Surrogate-model predictions

{"formula": "hexagonal WC(10-10)/hexagonal Na3P(10-10)", "xc": "ML-r2SCAN+rVV10", "remark": "this method failed a lab check: work of separation", "work of separation [J/m²]": 0.94}
{"formula": "pyrite-type CuS2(110)/cubic CdS(110)", "xc": "ML-r2SCAN+rVV10", "remark": "this method failed a lab check: work of separation", "work of separation [J/m²]": 0.93}
{"formula": "orthorhombic Pd3B(001)/orthorhombic Sc2Se3(001)", "xc": "ML-r2SCAN+rVV10", "remark": "this method failed a lab check: work of separation", "work of separation [J/m²]": 1.3}
{"formula": "Fm-3m Ni(111) on F-43m ZnTe(111)B", "xc": "ML-r2SCAN+rVV10", "remark": "this method failed a lab check: work of separation", "work of separation [J/m²]": 1.8}
{"formula": "bcc V(100)/rhombohedral RbTmS2(10-14)", "xc": "ML-r2SCAN+rVV10", "remark": "this method failed a lab check: work of separation", "work of separation [J/m²]": 1.59}
{"formula": "hexagonal CaAgAs(10-10)/cubic SrS(100)", "xc": "ML-r2SCAN+rVV10", "work of separation [J/m²]": 0.79}
{"formula": "tetragonal TaAs(101)/orthorhombic Zn2SnO4(100) [spinel (110)]", "xc": "ML-r2SCAN+rVV10", "remark": "this method failed a lab check: work of separation", "work of separation [J/m²]": 2.55}
{"formula": "tetragonal Ti4O5(100)/fcc Ag(110)", "xc": "ML-r2SCAN+rVV10", "work of separation [J/m²]": 1.51}
{"formula": "tetragonal Ta5Ge3(110)/tetragonal PdHg(101)", "xc": "ML-r2SCAN+rVV10", "work of separation [J/m²]": 3.02}
{"formula": "cubic LaPt2(110)/fcc Ni(110)", "xc": "ML-r2SCAN+rVV10", "work of separation [J/m²]": 3.36}
{"formula": "P63/mmc Ti2GaN(0001) on Fd-3m MgSc2S4(100)", "xc": "ML-r2SCAN+rVV10", "remark": "this method failed a lab check: work of separation", "work of separation [J/m²]": 2.3}
{"formula": "orthorhombic Cu2GeTe3(010)/tetragonal Rb2HgO2(001)", "xc": "ML-r2SCAN+rVV10", "remark": "this method failed a lab check: work of separation", "work of separation [J/m²]": 0.22}